Surrogate-model predictions for real and hypothetical materials (not calculations).

Crystal; Symmetry; Theory; F_vib(200 K) [meV atom⁻¹]
Bi2Ti3O9; Cc; ML-r²SCAN+U; 50.2
GeSiTeSe₃; P1; ML-r²SCAN+rVV10; 3.7
Dy₃CrO₉B; P6₃; ML-r²SCAN; 66.5
Mn₄Co₃; I4/mmm; ML-r²SCAN; 25.1
CoAsO₄; C222₁; ML-r²SCAN+U; 61.5
HgAgS; P6₃/m; ML-r²SCAN+rVV10; -22.4
CrPSe₄; C2/m; ML-r²SCAN+rVV10; 12.4
CuGe₂S₄; P4̄2m; ML-r²SCAN; 18.1
TiRaSi₃O₉; P6̄c2; ML-r²SCAN; 78.8
NpHoCa₂O₆; P2₁/c; ML-r²SCAN; 41.5
Sc3HfSb4; Cmmm; ML-r²SCAN+rVV10; 0.1
SrFe₂As₂O₈; P1̄; ML-r²SCAN+U; 54.8
AsO (arsenic monoxide); P3̄m1; ML-r²SCAN+rVV10; 37.4
Zr₆CoCl₁₅; Im3̄m; ML-r²SCAN; 11.6
Ge₄SeO₃; P1̄; ML-r²SCAN+rVV10; 25.2
Bi₂MgPbSr; Cmc2₁; ML-r²SCAN+rVV10; -28.2